Estimated by a model fitted to DFT

crystal, theory, work of separation (WoS) [J m⁻²]
tetragonal CuAu(101)/hexagonal Re(0001), ML-estimated r²SCAN+rVV10, 3.71
Pnma GdAlO3(100) on F-43m ScNiBi(110), ML-estimated r²SCAN+rVV10, 1.14
I4/mmm TiAl3(112) on Fd-3m HfMo2(110), ML-estimated r²SCAN+rVV10, 3.91
monoclinic Pd7Se2(001)/tetragonal V3B2(201), ML-estimated r²SCAN+rVV10, 3.82